These calculated values have been blurred a little, so none is exact

approximate HSE run on HfO2 (Pca2_1, orthorhombic), Va_Hf-Va_O associate (remark: the host may rearrange around v_Hf–v_O(+2); a lower state of v_Hf–v_O(+2) may be missing; v_Hf(0) can rearrange into a lower defect; the host may rearrange around v_Hf(0); v_Hf can rearrange into a lower defect) finished: binding energy (positive if they attract) (Fermi level at the host's own trapped hole's level) = 1.23 eV